Please note that all values here are machine-learned estimates of the indicated method's results, not actual calculations or measurements. Some random noise has been added.

Evaluating the energy of segregation (dopant at the optimal interface site minus dopant in the semiconductor) for an extra Ag atom between lattice sites at the boundary between Si(001) and a film of Na (bcc) (remark: an idealized interface) with surrogate r2SCAN gives -2.24 eV.
The entry for Pt at an interstitial site placed at the NbNi3-on-Si(001) interface (remark: an idealized interface) records the surrogate r2SCAN interfacial segregation energy (energy at the preferred interface site, taking the semiconductor interior as zero) as about -2.0 eV.
The surrogate r2SCAN value of the segregation energy (best interface site versus semiconductor bulk, negative values favour pile-up) for Zn on the Si sublattice at the interface that Si(001) forms with Al (remark: an idealized interface) is -1.2 eV.
Going by surrogate r2SCAN, the dopant segregation energy for one Cu atom in an interstitial position at the buried interface of Au (fcc)-covered SiGe(001) (remark: an idealized interface) should be about -1.2 eV.
At the surrogate r2SCAN level, the segregation energy (final minus initial energy as the dopant leaves the semiconductor interior for the best interface site) for the Er/Si(001) heterointerface hosting a substitutional Sb atom (remark: an idealized interface) is -1.72 eV.
